Surrogate-model predictions

Calculations on a trigonal Ta2C(01-11)/tetragonal BaTe2(101) junction with estimated r2SCAN+rVV10 (remark: this method failed a lab check: work of separation) yield an interfacial work of separation of 2.19 J/m².

Calculations on a cubic GaP(111)B/rhombohedral Bi2Te2Se(0001) junction with estimated r2SCAN+rVV10 yield an interfacial work of separation of 0.42 J/m².

With estimated r2SCAN+rVV10, we obtain for Pm-3n Nb3Pt(100) on I4/mmm WSi2(001) an interfacial work of separation of 4.47 J/m².

With estimated r2SCAN+rVV10, we obtain for the interface between Zr(0001) and Al-terminated V2AlC(0001) (remark: this method has passed no lab check, and failed one on pairs that react) an interfacial work of separation of 3.47 J/m².

With estimated r2SCAN+rVV10, we obtain for a cubic CoSi2(110)/monoclinic NbSb2(001) junction an interfacial work of separation of 3.34 J/m².

Calculations on an orthorhombic InS(100)/cubic SrTiO3(100) junction with estimated r2SCAN+rVV10 yield an interfacial work of separation of 0.45 J/m².

Calculations on I-42d AgInSe2(110) on I-42d AgAlTe2(110) with estimated r2SCAN+rVV10 yield an interfacial work of separation of 0.88 J/m².

Calculations on the interface between Al(111) and Sc-terminated ScB2(0001) with estimated r2SCAN+rVV10 (remark: this method has passed no lab check, and failed one on pairs that react) yield an interfacial work of separation of 2.75 J/m².

Calculations on the interface between Fe(110) and Mo2N(001) with estimated r2SCAN+rVV10 (remark: this method has passed no lab check, and failed one on pairs that react) yield an interfacial work of separation of 3.96 J/m².

Calculations on the interface between Ba(110) and B-terminated NbB2(0001) with estimated r2SCAN+rVV10 (remark: this method has passed no lab check, and failed one on pairs that react) yield an interfacial work of separation of 2.76 J/m².

With estimated r2SCAN+rVV10, we obtain for a bcc Na(100)/hexagonal Dy(0001) junction an interfacial work of separation of 0.86 J/m².

With estimated r2SCAN+rVV10, we obtain for P63/mmc Ti3Al(10-10) on Pnnm PtGe2(010) an interfacial work of separation of 3.45 J/m².

With estimated r2SCAN+rVV10, we obtain for a cubic PtAl(110)/fcc Au(100) junction an interfacial work of separation of 2.73 J/m².

With estimated r2SCAN+rVV10, we obtain for the interface between TiAl(101) and ZrC(001) (remark: this method has passed no lab check, and failed one on pairs that react) an interfacial work of separation of 2.51 J/m².

With estimated r2SCAN+rVV10, we obtain for an orthorhombic CoGe2(111)/hexagonal Ru(0001) junction an interfacial work of separation of 3.49 J/m².

Calculations on a tetragonal Ta5Ge3(110)/rhombohedral InSe(0001) junction with estimated r2SCAN+rVV10 (remark: this method failed a lab check: work of separation) yield an interfacial work of separation of 1.78 J/m².

Calculations on a hexagonal Ta2GaC(0001)/spinel ZnRh2O4(111) junction with estimated r2SCAN+rVV10 (remark: this method failed a lab check: work of separation) yield an interfacial work of separation of 3.86 J/m².

Calculations on the interface between Rh(001) and HfSi(210) with estimated r2SCAN+rVV10 (remark: this method has passed no lab check, and failed one on pairs that react) yield an interfacial work of separation of 5.29 J/m².

With estimated r2SCAN+rVV10, we obtain for a CrB-type NiB(010)/cubic TiN(100) junction an interfacial work of separation of 3.02 J/m².

Calculations on Fm-3m DyH2(111) on Fd-3m Ge(111) with estimated r2SCAN+rVV10 (remark: this method failed a lab check: work of separation) yield an interfacial work of separation of 1.71 J/m².

With estimated r2SCAN+rVV10, we obtain for a cubic ZnS(111)B/rhombohedral NaErS2(0001) junction an interfacial work of separation of 0.83 J/m².

With estimated r2SCAN+rVV10, we obtain for a hexagonal Re(0001)/tetragonal NbTe4(111) junction an interfacial work of separation of 2.34 J/m².

With estimated r2SCAN+rVV10, we obtain for an orthorhombic Ta3N5(001)/orthorhombic BaBr2(100) junction an interfacial work of separation of 0.5 J/m².

With estimated r2SCAN+rVV10, we obtain for P63/mmc Os(0001) on R-3m Sr3P2O8(01-12) (remark: this method failed a lab check: work of separation) an interfacial work of separation of 0.93 J/m².